Machine-learning estimates, not calculations

We ran ML-predicted HSE06 on one N atom in an interstitial position adjacent to Be substituting for Hf in monoclinic HfO2 in P21/c and found that its energy released by the reaction Be_Hf(-2) + N_i(+2) → Be_Hf–N_i(0) is 3.09 eV.

We ran estimated r2SCAN on interstitial Ta atoms with charge +3 in 3C-SiC and found that its migration enthalpy is 2.29 eV.